Surrogate-model predictions

MgAu(110) deposited on In(110)
functional: estimated r²SCAN+rVV10
work of separation: 1.34 J/m²

Pt$_{2}$B(0001) deposited on YIr$_{2}$(110)
functional: estimated r²SCAN+rVV10
work of separation: 3.72 J/m²

IrO$_{2}$(100) deposited on Ba$_{2}$HfS$_{4}$(110)
functional: estimated r²SCAN+rVV10
remark: this method failed a lab check: work of separation
work of separation: 1.61 J/m²

MoSi$_{2}$(001) deposited on Pm(0001)
functional: estimated r²SCAN+rVV10
work of separation: 3.44 J/m²